{"formula": "In2P2O7", "sg": "P21/c", "case": "at 300 K", "xc": "ML-r2SCAN+U", "frequency below which heat is carried (50%) [cm-1]": 55.7}
{"formula": "KLaW2O8", "sg": "C2/m", "xc": "ML-r2SCAN shifted to the HSE06 gap", "birefringence at long wavelengths": 0.057}
{"formula": "tetragonal Cu6Ga8Zn2La3Ca", "sg": "P4/mmm", "xc": "ML-r²SCAN", "reflectance (550 nm) [%]": 57.1}
{"formula": "monoclinic InSeO3F", "sg": "P21/c", "xc": "ML-r2SCAN+rVV10", "vibrational free energy (200 K) [meV/atom]": 49.1}
{"formula": "orthorhombic InLiSiTe4", "sg": "P2221", "xc": "ML-r2SCAN+rVV10 and r2SCAN", "highest polar longitudinal frequency [cm-1]": 383}
{"formula": "HfTa4WN6", "sg": "P3", "xc": "ML-r²SCAN", "estimated band gap with spin-orbit coupling [eV]": 0.01}
{"formula": "Rb2KAlF6", "sg": "R-3m", "case": "at 300 K", "xc": "ML-r²SCAN", "four phonon percent of heat carrying phonons scattering": 26.1}
{"formula": "orthorhombic GaDy4SbS9", "sg": "Aea2", "xc": "ML-r2SCAN+rVV10 shifted to the HSE06 gap", "efficiency of an ideal solar cell 0.5 μm thick by direct absorption [%]": 3.0}